Estimated by a model fitted to DFT

Formula; Functional; Remark; Work of separation [J/m²]
face-centered cubic Au(110) deposited on tetragonal Si₃Ge(112) [diamond structure (110)]; ML-estimated r2SCAN+rVV10; this method failed a lab check: work of separation; 2.36
Fe(110) on Si2N2O(110) (sinoite structure); ML-estimated r2SCAN+rVV10; this method failed its lab check; 2.47
tetragonal Zr₃GeO₈(001) deposited on triclinic HfZrO₄(001) [baddeleyite (001)]; ML-estimated r2SCAN+rVV10; -; 3.53
cubic Ar(110) deposited on half-Heusler TaRuSb(110); ML-estimated r2SCAN+rVV10; -; 0.19
Ru(0001) deposited on Si-terminated RuSi(111) (caesium chloride structure); ML-estimated r2SCAN+rVV10; this method has passed no lab check, and failed one on pairs that react; 4.63
D03 LaMg₃(111) deposited on cubic Li₂Te(110); ML-estimated r2SCAN+rVV10; this method failed a lab check: work of separation; 0.74
γ-Ni(111) deposited on hexagonal AuSn(0001); ML-estimated r2SCAN+rVV10; -; 2.73
Pm-3n Mo3Si(100) on Fm-3m ZrC(100); ML-estimated r2SCAN+rVV10; -; 3.76
pyrite CuS₂(100) deposited on hexagonal AuSn(10-10); ML-estimated r2SCAN+rVV10; -; 0.78
Rh(001) on Ti-ended Ti2SC(0001) (211 MAX structure); ML-estimated r2SCAN+rVV10; this method has passed no lab check, and failed one on pairs that react; 6.17
cubic FeSi(100) deposited on tetragonal AgGaSe₂(101); ML-estimated r2SCAN+rVV10; -; 1.43
Fm-3m Cu(110) on Pm-3m YMg(110); ML-estimated r2SCAN+rVV10; -; 2.72
AgMg(110) deposited on B-terminated ScB₂(0001) (aluminium diboride structure); ML-estimated r2SCAN+rVV10; this method has passed no lab check, and failed one on pairs that react; 3.24
P63/mmc Pt2Si3(0001) on P63/mmc MoTe2(0001); ML-estimated r2SCAN+rVV10; this method failed a lab check: work of separation; 0.68
R-3m BaGeF6(10-10) on P2/c InTaO4(010); ML-estimated r2SCAN+rVV10; -; 0.58
Fd-3m LuIr2(100) on Pm-3m Fe4N(100); ML-estimated r2SCAN+rVV10; -; 5.08
La(111) deposited on LaPO₄(001) (monazite structure); ML-estimated r2SCAN+rVV10; this method failed a lab check: a work of adhesion's change between two substrates; 1.14
CsCl-type TbMg(100) deposited on monoclinic HfS₃(001); ML-estimated r2SCAN+rVV10; this method failed a lab check: work of separation; 2.88
tetragonal CrO₂(101) deposited on trigonal Ti₃O(0001); ML-estimated r2SCAN+rVV10; -; 5.52
Fd-3m Fe3O4(111) on Pn-3m Cu2O(111); ML-estimated r2SCAN+rVV10; this method failed a lab check: work of separation; 1.87
P4132 Nb3Al2C(100) on Fm-3m YSb(100); ML-estimated r2SCAN+rVV10; -; 2.02
tetragonal NbRu(101) deposited on tetragonal CuMnAs(100); ML-estimated r2SCAN+rVV10; -; 3.37
Cmce Ga(001) on I4/mmm MoSi2(001); ML-estimated r2SCAN+rVV10; -; 1.78
rutile-type IrO₂(110) deposited on SiO₂(001) [I-42d]; ML-estimated r2SCAN+rVV10; this method failed a lab check: work of separation; 2.3